## ZrAl<sub>4</sub>ZnGa<sub>2</sub> (R3m, no. 160)
ML-DFT-r2SCAN results
shear modulus: 46.7 GPa

## β-Al0.5Ga1.5O3/β-AlIn0.5Ga0.5O3 on β-In0.25Ga1.75O3(010)
an ML model of a dielectric-dependent hybrid + spin-orbit coupling results
remark: this method failed a lab check
hole barrier from the first layer into the second: 0.16 eV

## Ni alloyed with Ru (T = 500 K)
ML-DFT-r2SCAN results
free energy of segregation to grain boundaries: -0.23 eV

## LaLuAl<sub>3</sub>ZnPt<sub>6</sub> (I4/mmm, no. 139)
ML-DFT-r2SCAN results
shear modulus: 57 GPa

## B1 KI(100) covered by rhombohedral NaHF<sub>2</sub>(01-12)
ML-r²SCAN+rVV10 with HSE06 band edges results
valence offset (film less substrate): -4.24 eV

## AuP<sub>3</sub>Se<sub>9</sub> (Cc, no. 9)
ML-DFT-HSE06 results
estimated band gap: 1.36 eV

## Cs<sub>3</sub>BO<sub>3</sub> (P2<sub>1</sub>/m, no. 11), point defect N<sub>O</sub>
ML-DFT-HSE06 results
remark: further charges may be stable
transition level above valence band (+1/0): 0.33 eV

## amorphous Ba53Ta23Ti13Ga11 oxide
ML-DFT-r2SCAN results
remark: a learned potential made the glass
static dielectric constant: 14.4